Surrogate-model predictions

## monoclinic HfO2, complex of an empty Hf lattice site and the O_i defect at nearest-neighbour separation
estimated HSE06 results
binding energy of the +1 complex: 2.09 eV